CaPtSi2 [P2/m] was studied in ML-HSE06, where its estimated energy band gap equals 0.00 eV.

Within ML-r2SCAN, NiCuC [P-3m1] is found to have an unscreened plasma frequency of 5.34 eV.

the Xe(111) [Fm-3m]/Ag(111) [Fm-3m] interface was studied in ML-r2SCAN+rVV10 (remark: this method failed a lab check), where its interfacial work of separation equals 0.31 J/m².

the BeO(10-10) [P63mc]/ZnGa2O4(100) [Fd-3m] interface was studied in ML-r2SCAN+rVV10 (remark: this method failed a lab check), where its interfacial work of separation equals 1.62 J/m².